# Properties predicted by machine learning for materials that may not exist

crystalline Hf3MoC4 gate on amorphous HfO2, with 4.5 interfacial O atoms per nm² by ML-r2SCAN meta-GGA (remark: a learned potential made the glass) => unrelaxed work of separation 3.6 J/m²
Al5Ti7 [P2/m], neutral Ti vacancy defect, Ti-rich growth conditions by ML-r2SCAN meta-GGA => formation energy 1.6 eV
a-Al8Ge35Sb10Te14Se33 (at.%) by ML-HSE06 hybrid DFT (remark: a learned potential made the glass) => predicted gap without tail states 1.6 eV
Fe71Zr6Nb3B20 amorphous alloy (at.%) by ML-r2SCAN meta-GGA (remark: a learned potential made the glass) => density 7.3 g/cm³
C14H14N4O4 [P-1] by ML-r²SCAN+rVV10 (remark: without LO-TO splitting) => highest zone-center phonon 3322 cm-1
Sc2S3(001) deposited on SrZnF4(001) by ML-r²SCAN+rVV10 with HSE06 band edges => valence offset (film less substrate) 4.6 eV
SmRh(110) on TiAs(10-10) (P63/mmc) by ML-r²SCAN+rVV10 (remark: this method failed a lab check) => work of separation 2.2 J/m²
B2Ga4O9 [Cmcm] by ML-r2SCAN meta-GGA => shear modulus 74 GPa
Cu3Au(111) on TiC(001) (rock salt structure) by ML-r²SCAN+rVV10 (remark: this method failed a lab check) => work of separation 2.3 J/m²
a-Sb69Se31 (at.%) by ML-r²SCAN+rVV10 (remark: a learned potential made the glass) => density 5.8 g/cm³
FeMg2Se [I4/mmm] by ML-r2SCAN meta-GGA => formation energy -0.3 eV/atom
Ir(100)/monolayer BiOCl by ML-r²SCAN+rVV10 with HSE06 band edges (remark: this method failed a lab check) => electron barrier 0.0 eV
MgTlInSiP4 [P212121], (031) surface by ML-RPBE => adsorption energy of CH3 by RPBE 0.4 eV
Nb3Sn on N-terminated diamond(111) by ML-r²SCAN with HSE06 band edges (remark: this method failed a lab check) => electron barrier 1.3 eV
K2MgPb2O6 [C2/m] by ML-r2SCAN meta-GGA => electron effective mass 0.4 m_e
B36N36Ni [P3m1] by ML-r2SCAN meta-GGA => hole mass 4 m_e
ZrNi2 [Fd-3m], (110) surface by ML-r2SCAN meta-GGA => work function 4.1 eV
Bi2Se3 [R-3m], Zr on Bi's site by ML-r²SCAN+rVV10 with HSE06 band edges (remark: further charges may be stable) => transition level above valence band (+1/0) 0.8 eV
amorphous SiO2–HfO2 dielectric stack incorporating a layer of Tb–Ti–O with cation fractions of 75% Tb and 25% Ti by ML-r2SCAN meta-GGA (remark: a learned potential made the glass; this method failed a lab check; the HfO2 is largely crystalline) => threshold shift -0.30 V
Hg2In5K8Te16V [I-4m2], Hg vacancy defect by ML-HSE06 hybrid DFT (remark: further charges may be stable) => transition level above valence band (0/-1) 0.5 eV
K3CoH6 [Pnma], (101) surface by ML-r2SCAN meta-GGA => surface energy 0.3 J/m2
Cu4Mn3Pt4 [Immm] by ML-r2SCAN meta-GGA => plasma frequency 3.7 eV
Ca2CdPSb [Cmc21] by ML-r2SCAN meta-GGA => electron effective mass 0.4 m_e
GaAlP2 [P-4m2], Zn on Al's site by an ML model of the study of a defect (r²SCAN, against HSE06's band edges) (remark: further charges may be stable) => defect's formation energy in mid-gap, under the growth that favours it 0.1 eV